ML-r2SCAN meta-GGA gives the WNi/a-HfO2 interface (remark: a learned potential made the glass; this method failed a lab check) a metal gate effective work function of 4.13 eV.
ML-r2SCAN meta-GGA predicts that largely disordered Si3W on amorphous ZrO2 (remark: a learned potential made the glass; this method failed a lab check) has a metal gate effective work function of 3.87 eV.
ML-r2SCAN meta-GGA predicts that Pt3Os on amorphous SiO2 (remark: a learned potential made the glass; this method failed a lab check) has a metal gate effective work function of 5.01 eV.
ML-r2SCAN meta-GGA gives the Nb3Pt/a-HfO2 interface (remark: a learned potential made the glass; this method failed a lab check) a metal gate effective work function of 3.82 eV.
ML-r2SCAN meta-GGA predicts that ScTi on amorphous HfO2 (remark: a learned potential made the glass; this method failed a lab check) has a metal gate effective work function of 3.38 eV.
ML-r2SCAN meta-GGA gives crystalline ZrW on amorphous ZrO2 with 2 O/nm² between them (remark: a learned potential made the glass; this method failed a lab check) a metal gate effective work function of 3.68 eV.
ML-r2SCAN meta-GGA predicts that the crystalline VC/a-ZrO2 interface (remark: a learned potential made the glass; this method failed a lab check) has a metal gate effective work function of 4.32 eV.
ML-r2SCAN meta-GGA gives the crystalline Ni3W/a-HfO2 interface, with 2 O/nm² at the interface (remark: a learned potential made the glass; this method failed a lab check) a metal gate effective work function of 4.51 eV.
ML-r2SCAN meta-GGA gives MoW on amorphous ZrO2 with 7 O/nm² between them (remark: a learned potential made the glass; this method failed a lab check) a metal gate effective work function of 4.31 eV.
ML-r2SCAN meta-GGA gives the Pd3Mo/a-SiO2 interface (remark: a learned potential made the glass; this method failed a lab check) a metal gate effective work function of 4.54 eV.
ML-r2SCAN meta-GGA predicts that the InMg/a-SiO2 interface (remark: a learned potential made the glass; this method failed a lab check) has a metal gate effective work function of 3.65 eV.
ML-r2SCAN meta-GGA gives LuPt on amorphous HfO2 (remark: a learned potential made the glass; this method failed a lab check) a metal gate effective work function of 3.53 eV.
ML-r2SCAN meta-GGA gives the Ta3Ba/a-Al2O3 interface (remark: a learned potential made the glass; this method failed a lab check) a metal gate effective work function of 3.27 eV.
ML-r2SCAN meta-GGA gives the crystalline AlTa/a-ZrO2 interface (remark: a learned potential made the glass; this method failed a lab check) a metal gate effective work function of 3.70 eV.
ML-r2SCAN meta-GGA predicts that the crystalline Cr3NbN4/a-Al2O3 interface, with 2 O/nm² at the interface (remark: a learned potential made the glass; this method failed a lab check) has a metal gate effective work function of 4.46 eV.
ML-r2SCAN meta-GGA gives the La3Ba/a-ZrO2 interface, with 2 O/nm² at the interface (remark: a learned potential made the glass; this method failed a lab check) a metal gate effective work function of 3.50 eV.
ML-r2SCAN meta-GGA gives the largely disordered PtSc/a-SiO2 interface (remark: a learned potential made the glass; this method failed a lab check) a metal gate effective work function of 3.41 eV.
ML-r2SCAN meta-GGA gives the crystalline CaAlN2/a-HfO2 interface (remark: a learned potential made the glass; this method failed a lab check) a metal gate effective work function of 3.61 eV.
ML-r2SCAN meta-GGA gives the crystalline Zr3MoC4/a-Al2O3 interface (remark: a learned potential made the glass; this method failed a lab check) a metal gate effective work function of 3.91 eV.
ML-r2SCAN meta-GGA gives Ag3Sc on amorphous SiO2 (remark: a learned potential made the glass; this method failed a lab check) a metal gate effective work function of 3.71 eV.
ML-r2SCAN meta-GGA gives the Au3Ni/a-ZrO2 interface (remark: a learned potential made the glass; this method failed a lab check) a metal gate effective work function of 4.68 eV.
ML-r2SCAN meta-GGA gives the crystalline CuMo/a-HfSiO4 interface (remark: a learned potential made the glass; this method failed a lab check) a metal gate effective work function of 4.25 eV.
ML-r2SCAN meta-GGA gives the Pt3La/a-Al2O3 interface (remark: a learned potential made the glass; this method failed a lab check) a metal gate effective work function of 4.19 eV.
ML-r2SCAN meta-GGA predicts that the largely disordered CdZr/a-Al2O3 interface, with 4.5 O/nm² at the interface (remark: a learned potential made the glass; this method failed a lab check) has a metal gate effective work function of 3.78 eV.